A machine-learned model estimated all of the following values to approximate the stated functional; they are not calculations or measurements. Some random noise has been added.

Estimated relaxed adhesion energy (work per area to split the interface, minimized over which surface keeps the impurity) for FeB-type TiSi (001) covered first with 4.2 aluminum atoms per square nanometre and then with Au (111) (remark: this method has passed no lab check, and failed one on pairs that react) (ML-predicted r²SCAN+rVV10): about 2.66 J/m².
With the ML-predicted DFT (r2SCAN) functional, the separation energy per unit area (after relaxation, impurity kept on the side that minimizes the energy) for Rh (111)/Ga2O3 (010) (β-gallia type) with carbon at 9.5 atoms per nm² between film and substrate (remark: not checked against measurements) works out to 1.4 J/m².
For Sn (100) on niobium monoxide-type NbO (110) with nitrogen at 11.3 atoms per nm² between them (remark: this method has passed no lab check, and failed one on pairs that react), ML-predicted r²SCAN+rVV10 gives the relaxed separation energy per unit area as about 0.8 J/m².
For the work of separation after relaxation of Ta (110) on TiSi2 (010) (C54 type) with hydrogen at 1/2 monolayer coverage between them (remark: this method has passed no lab check, and failed one on pairs that react), ML-predicted r²SCAN+rVV10 yields 4.1 J/m².
ML-predicted r²SCAN+rVV10 predicts the relaxed adhesion energy (work per area to split the interface, minimized over which surface keeps the impurity) for K (110) deposited over fluorine at 1.00 monolayer coverage on TaN-terminated TaN (10-11) (tungsten carbide type) (remark: this method has passed no lab check, and failed one on pairs that react) to be about 1.2 J/m².
We consider the TiN (001)/FeB-type HfSi (111) interface with 1/4 ML of boron (remark: not checked against measurements), for which the ML-predicted DFT (r2SCAN) relaxed separation work is 1.9 J/m².
The ML-predicted r²SCAN+rVV10 prediction for the work of separation after relaxation of an interface holding an amount of fluorine equivalent to 0.21 ML between Ag (111) and TiSi2 (001) (C49 type) (remark: this method has passed no lab check, and failed one on pairs that react) is 1.3 J/m².
The short answer is that the ML-predicted DFT (r2SCAN) separation energy per unit area (after relaxation, impurity kept on the side that minimizes the energy) for an interface holding 0.86 ML of carbon between Os (0001) and HfO2 (101) (tetragonal zirconia type) (remark: not checked against measurements) is about 0.9 J/m².
For the interfacial work of separation (both surfaces relaxed, impurity retained by the one that binds it more strongly) of α-MoB-type MoB (112) covered first with sulfur at 0.62 monolayer coverage and then with Ag (111) (remark: this method has passed no lab check, and failed one on pairs that react), ML-predicted r²SCAN+rVV10 yields 0.79 J/m².
Within ML-predicted r²SCAN+rVV10, the separation energy per unit area (after relaxation, impurity kept on the side that minimizes the energy) for the TiN (001)/ilmenite-type ZnTiO3 (10-14) junction incorporating carbon at 0.29 monolayer coverage (remark: this method failed a lab check: a work of adhesion's change between two substrates) comes to about 1.3 J/m².
The work of separation that ML-predicted r²SCAN+rVV10 assigns to Pb (111)/Si-terminated caesium chloride-type RuSi (111) with magnesium at an areal density of 8.8 nm^-2 between film and substrate (remark: this method has passed no lab check, and failed one on pairs that react) is 1.3 J/m².
Here the work of separation after relaxation for the TiAl (101)-on-Ti-terminated Mn5Si3-type Ti5Si3 (0001) interface carrying a sheet density of 9.4e14 phosphorus atoms per cm² (remark: this method has passed no lab check, and failed one on pairs that react) is given by ML-predicted r²SCAN+rVV10 as about 2.9 J/m².
The separation energy per unit area (after relaxation, impurity kept on the side that minimizes the energy) that ML-predicted DFT (r2SCAN) assigns to the La (111)/B-terminated aluminium diboride-type ZrB2 (0001) interface after the addition of fluorine at 5.1 atoms per nm² (remark: not checked against measurements) is 3.53 J/m².
ML-predicted DFT (r2SCAN) interfacial work of separation (both surfaces relaxed, impurity retained by the one that binds it more strongly) for TiN (001) bonded to CrB-type VB (111) with 1.3e15 atoms/cm² of hydrogen in between (remark: not checked against measurements): 0.1 J/m².
Q: What is the ML-predicted r²SCAN+rVV10 work of separation after relaxation for the Au (001)-on-β-YF3-type YF3 (111) interface carrying 5.0 atoms/nm² of sulfur (remark: this method failed a lab check: a work of adhesion's change between two substrates)? A: 0.6 J/m².
